Estimated by a model fitted to DFT

When F-43m NiMnSb(100) on Pm-3m Ti3AlC(111) is calculated with ML-r2SCAN+rVV10, the ideal work of separation is 3.6 J/m².